Estimated by a model fitted to DFT

Q: What does estimated r2SCAN+rVV10 give for Pr(0001)/Ta3AlC2(0001)?
A: The work of separation per unit area is 3.26 J/m^2.